Surrogate-model predictions

crystal; symmetry; system; method; remark; result
α-quartz SiO2; -; Sn substituting for Si adjacent to the I-on-O substitution; ML-HSE06; shallow levels aren't counted; transition level above valence band (+3/+2) 0.41 eV
θ-Al2O3; -; interstitial N, q = +3; ML-estimated HSE06; -; migration enthalpy 1.29 eV
bulk 2H-WS2; -; substitutional Nb on the W site and the Y_W substitutional defect side by side; ML-estimated HSE06; shallow levels aren't counted; -2/-3 level, VBM-referenced 1.17 eV
HfZrO4; Pc; Be on Zr's site next to Zn on Hf's site, an ordered alloy; ML-predicted HSE06; -; binding energy for all-neutral constituents 1.62 eV
TiO2; I41/amd; mobile interstitial Cr, q = +1, anatase; surrogate HSE06; -; migration barrier 0.93 eV
WSe2; P63/mmc; Hf migration by the interstitial mechanism, bulk 2H, charge +1; ML-estimated r2SCAN; -; rate-limiting migration barrier 1.79 eV
β-Ga2O3; -; beryllium in place of one gallium atom next to cadmium in place of one gallium atom; ML-predicted HSE06; -; energy gain upon Be_Ga(+1) + Cd_Ga(+1) → Be_Ga–Cd_Ga(+2) 0.55 eV
AlN; P63mc; Ge interstitial carrying total charge +2, wurtzite; surrogate r2SCAN; -; diffusion barrier 1.06 eV
4H-carborundum; P6₃mc, No. 186; C self-interstitial complexed with vanadium in an interstitial position; ML-estimated HSE06; shallow levels aren't counted; charge-state transition level (+/2+) referenced to the VBM 0.73 eV
diamond cubic Si; -; Be_Si-Pd_Si pair; estimated HSE06; -; binding energy associated with Be_Si(-2) + Pd_Si(+1) → Be_Si–Pd_Si(-1) 1.23 eV
bulk 2H-MoS2; -; Ba_Mo-Sn_Mo complex; ML-predicted HSE06; -; fixed-charge binding energy (q = 0) 0.92 eV
zinc-blende SiGe; F-43m; 1NN complex of an interstitial O atom with a single N interstitial, an ordered alloy; ML-predicted HSE06; -; association energy for N_i(-1) + O_i(0) → N_i–O_i(-1) 0.8 eV
cubic CeO2; -; Ge on Ce's site next to Ti on Ce's site; surrogate HSE06; -; binding energy associated with Ge_Ce(-2) + Ti_Ce(-1) → Ge_Ce–Ti_Ce(-3) 0.06 eV
HfO2; Pca21; W migration by the interstitial mechanism, polar orthorhombic, charge +4; estimated HSE06; -; diffusion barrier 2.68 eV
c-BN; -; 1NN complex of the O interstitial with a single In atom replacing B; surrogate HSE06; shallow levels aren't counted; transition level above valence band (0/-2) 3.93 eV
C; Fd-3m; 1NN complex of substitutional N on the C site with the Cu_i defect; estimated HSE06; -; neutral-state association energy 3.09 eV
β-Si3N4; P63/m; C on Si's site next to C on Si's site; ML-predicted HSE06; shallow levels aren't counted; transition level above valence band (+2/+1) 0.05 eV
fcc Cu; -; Sc_Cu with a neighbouring V_Cu; surrogate r2SCAN; -; kinetic barrier to long-range diffusion 0.85 eV
wurtzite GaN; -; Ge on the Ga sublattice in the first coordination shell of the Co_i defect; surrogate HSE06; -; binding energy for E_F pinned at the valence band's top -1.27 eV
bixbyite In2O3; Ia-3; In vacancy paired with a V_In vacancy; estimated HSE06; shallow levels aren't counted; thermodynamic 0/-1 level above the valence band 1.97 eV
zinc-blende GaSb; -; interstitial Mo atoms [+2]; surrogate r2SCAN; -; hopping barrier for long-range diffusion 1.06 eV
bixbyite Y2O3; -; first-neighbour pair formed by Sn on the Y sublattice and Sb substituting for Y; surrogate HSE06; -; defect-pair binding energy for Sb_Y(0) + Sn_Y(+1) → Sb_Y–Sn_Y(+1) 0.37 eV
alpha-quartz GeO2; -; Ca at a Ge site next to Nb in place of one Ge atom; ML-HSE06; -; binding energy for E_F pinned at mid-gap 1.79 eV
InGaZnO4; P2/m; Hf on In's site next to Na on In's site, an ordered alloy; ML-predicted HSE06; shallow levels aren't counted; transition level below conduction band (+1/0) 2.73 eV
rutile SnO2; P42/mnm; Ti_Sn substitutional defect paired with a vacancy on the Sn sublattice at nearest-neighbour distance; surrogate HSE06; shallow levels aren't counted; location of ε(+1/0) above the valence band edge 0.94 eV
wurtzite ZnO; -; interstitial Cl next to interstitial Cu; estimated HSE06; -; binding energy with the Fermi level at mid-gap -0.23 eV
Si2N2O; Cmc21; interstitial Mn diffusion, orthorhombic, charge +3; ML-predicted HSE06; -; migration barrier 0.6 eV
zinc-blende GaAs; -; interstitial H atom with F at a site normally held by As as its nearest neighbour; ML-predicted HSE06; shallow levels aren't counted; thermodynamic charge transition level (+1/-1) from the valence band 1.13 eV
zinc-blende ZnTe; -; Cl_Te-Zr_Zn complex; ML-predicted HSE06; -; charge-conserving binding energy for Cl_Te(+1) + Zr_Zn(+2) → Cl_Te–Zr_Zn(+3) -0.47 eV
TiSi2; -; P on the Ti site paired with a Ti vacancy, C54; ML-estimated r2SCAN; -; rate-limiting migration barrier 3.64 eV
zinc-blende ZnS; F-43m; complex of a Ba_Zn substitution and a silicon atom occupying a sulfur site; ML-estimated HSE06; -; stabilization energy of the pair in Ba_Zn(0) + Si_S(-2) → Ba_Zn–Si_S(-2) 0.11 eV
GaP; F-43m; Pd in interstitial configuration carrying total charge +2, zinc-blende; estimated r2SCAN; -; migration barrier 0.82 eV